Within ML-DFT-r2SCAN, CaLa2PdLu3Ge2 (space group Cmmm) is found to have an ε″ (interband, 5 eV) of 7.21.
Within ML-r2SCAN+rVV10, Si2H4LiO5P (space group P21/c) is found to have a stiffness coefficient c33 of 48 GPa.
Within ML-DFT-r2SCAN, MoCrGa (space group I4mm) is found to have a stiffness coefficient c13 of 103 GPa.
Interstitial indium (In_i) in In2AlN3 (space group Imm2) (growth conditions most conducive to defect formation) was studied in ML-r2SCAN with HSE06 band edges (remark: further charges may be stable), where its energy of formation for net charge +2 with the electron chemical potential at the VBM equals 2.54 eV.